Approximate values from a learned model for materials that may not exist (not simulated directly)

cubic Mn<sub>4</sub>CS<sub>3</sub> [No. 221], S vacancy migration, path: the easiest by ML-r2SCAN on a learned potential's paths → migration energy ΔE<sub>m</sub> 1.2 eV
CoMn2O5 [P-1], Co migration by the vacancy mechanism, charge: 2, path: the easiest by ML-r2SCAN+U on a learned potential's paths → migration energy ΔE<sub>m</sub> 1.4 eV
rhombohedral Mo<sub>3</sub>C<sub>2</sub> [No. 166], C vacancy migration, path: the easiest by ML-r2SCAN on a learned potential's paths → migration energy ΔE<sub>m</sub> 2.0 eV
orthorhombic Nb<sub>2</sub>SrO<sub>6</sub> [No. 55], Sr<sub>i</sub> diffusion, ion charge: 2, path: the easiest by ML-r2SCAN on a learned potential's paths → migration energy ΔE<sub>m</sub> 3.0 eV
cubic Cu<sub>3</sub>Te<sub>2</sub>P<sub>10</sub> [No. 204], Cu<sub>i</sub> diffusion, path: the easiest by ML-r2SCAN on a learned potential's paths → migration energy ΔE<sub>m</sub> 0.5 eV
hexagonal ZnCu<sub>2</sub>Hf [No. 194], Cu vacancy migration, path: the easiest by ML-r2SCAN on a learned potential's paths → migration energy ΔE<sub>m</sub> 1.1 eV
cubic NiFeMn<sub>3</sub>Ti<sub>2</sub> [No. 221], Mn vacancy migration, path: the easiest by ML-r2SCAN on a learned potential's paths → migration energy ΔE<sub>m</sub> 0.9 eV
monoclinic Ga<sub>2</sub>Ba<sub>3</sub>SiTe<sub>2</sub>Se<sub>6</sub> [No. 11], Ba<sub>i</sub> diffusion, ion charge: 2, path: the easiest by ML-HSE06 on a learned potential's paths → migration energy ΔE<sub>m</sub> 0.6 eV
cubic MnZrSi [No. 216], Zr<sub>i</sub> diffusion, path: the easiest by ML-HSE06 on a learned potential's paths → migration energy ΔE<sub>m</sub> 1.1 eV
orthorhombic AlZn<sub>2</sub>Ca [No. 63], Zn vacancy migration, path: the easiest by ML-r2SCAN on a learned potential's paths → migration energy ΔE<sub>m</sub> 0.7 eV
cubic ZnSe [No. 216], Se vacancy migration, path: the easiest by ML-r2SCAN+rVV10 on a learned potential's paths → migration energy ΔE<sub>m</sub> 1.6 eV
ZrMnInSbPd8 [P3], Zr migration by the vacancy mechanism, path: the easiest by ML-r2SCAN on a learned potential's paths → migration energy ΔE<sub>m</sub> 2.5 eV
cubic ordered Ga<sub>0.75</sub>Al<sub>0.25</sub>N [No. 215], Al<sub>i</sub> diffusion, ion charge: 3, path: the easiest by ML-HSE06 on a learned potential's paths → migration energy ΔE<sub>m</sub> 2.1 eV
tetragonal Nb<sub>7</sub>B<sub>2</sub> [No. 127], Nb<sub>i</sub> diffusion, path: the easiest by ML-r2SCAN on a learned potential's paths → migration energy ΔE<sub>m</sub> 0.2 eV
cubic CuLi<sub>2</sub>Ge [No. 216], Ge vacancy migration, path: the easiest by ML-r2SCAN on a learned potential's paths → migration energy ΔE<sub>m</sub> 1.3 eV
cubic Ba<sub>2</sub>Ge [No. 225], Ba vacancy migration, ion charge: 2, path: the easiest by ML-HSE06 on a learned potential's paths → migration energy ΔE<sub>m</sub> 0.4 eV
hexagonal PtSr<sub>2</sub>O<sub>4</sub> [No. 189], Sr<sub>i</sub> diffusion, ion charge: 2, path: the easiest by ML-r2SCAN on a learned potential's paths → migration energy ΔE<sub>m</sub> 0.6 eV
hexagonal Pd<sub>3</sub>Sc<sub>2</sub>Si [No. 194], Pd<sub>i</sub> diffusion, path: the easiest by ML-r2SCAN on a learned potential's paths → migration energy ΔE<sub>m</sub> 0.4 eV
monoclinic Cu<sub>2</sub>Ta<sub>32</sub>Ca<sub>4</sub>N<sub>5</sub> [No. 8], N vacancy migration, path: the easiest by ML-r2SCAN on a learned potential's paths → migration energy ΔE<sub>m</sub> 2.8 eV
orthorhombic PdNaSI [No. 51], Na vacancy migration, ion charge: 1, path: the easiest by ML-HSE06 on a learned potential's paths → migration energy ΔE<sub>m</sub> 0.4 eV
cubic Zn<sub>3</sub>Zr<sub>3</sub>C [No. 227], Zn vacancy migration, path: the easiest by ML-r2SCAN on a learned potential's paths → migration energy ΔE<sub>m</sub> 0.8 eV
monoclinic V<sub>2</sub>CdO<sub>6</sub> [No. 12], Cd vacancy migration, ion charge: 2, path: the easiest by ML-HSE06 on a learned potential's paths → migration energy ΔE<sub>m</sub> 0.9 eV
hexagonal LiNaCO<sub>3</sub> [No. 174], C vacancy migration, ion charge: 2, path: the easiest by ML-r2SCAN on a learned potential's paths → migration energy ΔE<sub>m</sub> 1.1 eV
tetragonal NaN<sub>3</sub> [No. 140], N vacancy migration, ion charge: 3, path: the easiest by ML-HSE06 on a learned potential's paths → migration energy ΔE<sub>m</sub> 0.5 eV
Rb2In4Se7 [P31c], In migration by the vacancy mechanism, charge: 3, path: the easiest by ML-r2SCAN+rVV10 on a learned potential's paths → migration energy ΔE<sub>m</sub> 0.8 eV
tetragonal Nb<sub>5</sub>Ge<sub>3</sub>, Nb vacancy migration, path: the easiest by ML-r2SCAN on a learned potential's paths → migration energy ΔE<sub>m</sub> 1.2 eV
cubic ordered Ga<sub>0.25</sub>Al<sub>0.75</sub>As [No. 215], Al vacancy migration, ion charge: 3, path: the easiest by ML-r2SCAN on a learned potential's paths → migration energy ΔE<sub>m</sub> 1.9 eV
tetragonal Ag<sub>3</sub>V [No. 139], Ag<sub>i</sub> diffusion, path: the easiest by ML-r2SCAN on a learned potential's paths → migration energy ΔE<sub>m</sub> 0.0 eV
monoclinic SiPtSb<sub>6</sub> [No. 12], Sb<sub>i</sub> diffusion, path: the easiest by ML-r2SCAN+rVV10 on a learned potential's paths → migration energy ΔE<sub>m</sub> 0.6 eV
rhombohedral HfSr<sub>4</sub>O<sub>6</sub> [No. 167], O vacancy migration, ion charge: -2, path: the easiest by ML-HSE06 on a learned potential's paths → migration energy ΔE<sub>m</sub> 0.6 eV
cubic Al<sub>2</sub>Au [No. 225], Al vacancy migration, path: the easiest by ML-r2SCAN on a learned potential's paths → migration energy ΔE<sub>m</sub> 1.2 eV
rhombohedral CaSiO<sub>3</sub> [No. 148], Ca vacancy migration, ion charge: 2, path: the easiest by ML-HSE06 on a learned potential's paths → migration energy ΔE<sub>m</sub> 1.0 eV